These notes report only estimates from a machine-learned model of what the named methods would give, not calculations or measurements. Some random noise has been added.

Property: neutral binding energy (referenced to the two isolated neutral defects, positive if pairing is favoured); system: the S-on-O substitution immediately neighbouring one Li atom in an interstitial position in cuprite Cu2O; ML-estimated HSE06 value: about 0.55 eV.
In ML-estimated HSE06, the association energy (energy released on pairing, with all species neutral) associated with a pair of adjacent defects in rhombohedral LaAlO3 comprising the Mn interstitial and the F interstitial is about 3.7 eV.
Note on the Sn-on-Ge substitution immediately neighbouring interstitial Al in quartz-type GeO2: defect binding energy (pair and separate parts all uncharged, positive means bound) with ML-estimated HSE06 is 2.00 eV.
Applied to one Au atom in an interstitial position paired with the Si_O substitutional defect at nearest-neighbour distance in In2O3, ML-estimated HSE06 gives the neutral complex binding energy as 1.7 eV.
At the ML-estimated HSE06 level, the binding energy (drop in energy from two distant neutral defects to one neutral pair) for an interstitial Ta atom as a nearest neighbour of As at a site normally held by Si in 3C-SiC is about 0.6 eV.
